Values estimated by a neural network for possibly hypothetical materials (not first-principles results):

Cs2PbPuSe4 (space group P2/m) | ML-GW (G0W0@r2SCAN) | estimated band-gap energy: 1.2 eV
SeO<sub>3</sub> (space group No. 161) | ML-DD-r2SCANH with spin-orbit coupling | estimated band-gap energy: 5.6 eV
Tl<sub>2</sub>ZrTe<sub>2</sub>N<sub>6</sub> (space group No. 147) | ML-DFT-HSE06 | estimated band-gap energy: 2.0 eV
Cs<sub>3</sub>SbBr<sub>6</sub> (space group No. 84) | ML-DFT-HSE06 | estimated band-gap energy: 3.6 eV
Rb<sub>2</sub>NaIrCl<sub>6</sub> (space group No. 164) | ML-DFT-HSE06 | estimated band-gap energy: 3.5 eV
MgCd<sub>2</sub>F<sub>6</sub> (space group No. 14) | ML-DFT-HSE06 | estimated band-gap energy: 6.1 eV
CoUTe<sub>3</sub> (space group No. 62) | ML-DFT-HSE06 | estimated band-gap energy: 0.0 eV
HgIn<sub>2</sub>Br<sub>4</sub> (space group No. 55) | ML-DFT-HSE06 | estimated band-gap energy: 2.2 eV